Estimates, from a fitted model

Columns: ML-estimated electron affinity [eV]; ML-estimated bulk modulus K [GPa]; ML-estimated band gap [electron-volts]; ML-estimated formation enthalpy per atom [eV/atom]; ML-estimated Debye temperature [kelvin]
Ca2LiCI3N2 | 2.0 26.5 4.13 -1.19 190
InAs0.99P0.01 | 4.6 58 0.39 -0.30 250
Ga0.95In0.05N | 3.6 192 3.06 -0.68 610
CsRb2As | 0.76 15.4 0.86 -0.45 130
CsPd | 1.5 18.9 1.75 -0.08 110
Ag0.06Te0.94 | 4.5 26.8 0.43 0.03 150
Rb2CrRuCl8 | 4.8 17.4 1.61 -1.51 170
RuH12C6Se2Cl3 | 3.4 11.4 2.64 -0.18 210